# Neural-network predictions for possibly hypothetical materials (not first-principles results)

Al0.3125Ga0.6875As/Si0.21875Ge0.65625Sn0.125 on Si(110)
functional: ML-HSE06 + spin-orbit coupling
remark: this method failed a lab check
VBM of the first layer relative to the second layer: -0.8 eV

tetragonal HgCdTe2(100) [zincblende (110)] on rhombohedral MgCN2(11-20)
functional: ML-r2SCAN+rVV10
remark: this method failed a lab check
interface separation energy: 0.3 J m-2

Nb [Im-3m], dilute Si solute
functional: ML-r2SCAN
heat of solution ΔH_sol from the pure element: -1.1 eV

single-layer InSe in contact with Pd(110)
functional: ML-r2SCAN+rVV10 with HSE06 band edges
remark: this method failed a lab check
n-SBH: 0.7 eV